Estimates only: a machine-learned model predicted what each named method would give, and no value below is a calculation or measurement. Some random noise has been added.

Within estimated r²SCAN, the interface segregation energy (lowest-energy interface site minus semiconductor bulk site) for the a-Y0.8Ta0.2O1.7/SiGe3(001) heterointerface hosting the Al_i defect (remark: an idealized interface; a learned potential made the glass) comes to -4.5 eV.
For Al_Si-Ca_N in sinoite (Si2N2O), the Eb for neutral pair from neutral constituents (positive = bound) at the estimated HSE06 level of theory is 2.2 eV.
The relaxed work of separation (cost per unit area of detaching the film, with the impurity on the more favourable face) obtained with estimated r²SCAN for In(101)/HfC(001) with 7.6 phosphorus atoms per square nanometre between film and substrate (remark: not checked against measurements) is 0.4 J/m^2.
For the sequential binding energy (energy with which the preformed neutral cluster holds one further neutral interstitial) of a single nickel interstitial held at a vacant site bordered by one As in substitutional positions in diamond-cubic Ge (Fd-3m), estimated HSE06 yields 3.4 eV.
Turning to a vacancy of O next to interstitial Fe in InGaZnO4 (P2/m, an ordered alloy), the estimated HSE06 binding energy Eb for neutral defects (positive = bound) amounts to 0.4 eV.
Estimated r²SCAN | TiN(001)/Hf-terminated HfB2(0001) with 1.1e15 boron atoms per square centimetre between film and substrate (remark: not checked against measurements) | impurity-modified work of separation | about 2.6 J/m^2
With exchange and correlation described by estimated r²SCAN, the solute segregation energy (energy with the dopant at its preferred interface site less that with it in the semiconductor) for an interface between V5Si3 and Ge(100) containing one silicon atom in place of a host Ge atom (remark: an idealized interface) is about -0.35 eV.
The estimated HSE06 result for the attachment energy (one extra neutral interstitial joining a neutral cluster, positive if bound) of the complex formed when interstitial nickel joins the P2V complex in diamond-cubic germanium is 3.8 eV.
In the estimated HSE06 description of the vacancy-centred PV cluster in α-Ge with one palladium atom in an interstitial position attached, the trapping energy (energy released when the neutral cluster binds one more neutral interstitial) is about 3.6 eV.
Applied to an Au interstitial next to a vanadium interstitial in cubic yttrium(III) oxide, estimated HSE06 gives the binding energy of the complex for neutral pair from neutral constituents (positive means attraction) as about 3.2 eV.
The predicted interstitial-to-cluster binding energy for the complex formed when an extra fluorine atom between lattice sites joins a vacant site bordered by two Zn in substitutional positions in Si (remark: all defects neutral), using estimated HSE06, is 2.7 eV.
Note that the estimated r²SCAN relaxed film-substrate work of separation for Ti-terminated TiB2(0001) coated with Zr(0001), with 1.3e15 carbon atoms per square centimetre at the boundary (remark: not checked against measurements) is about 5.1 J/m^2.
The estimated HSE06 complex binding energy for neutral pair from neutral constituents (energy released on pairing) for sulfur substituting for oxygen paired with an interstitial vanadium atom in tetragonal germanium oxide is about 0.40 eV.
The estimated HSE06 data give the trap binding energy (last interstitial only, all species neutral, positive if trapped) for a cluster of three Mg substituted next to a vacancy in Si after capturing a single tungsten interstitial as 2.1 eV.
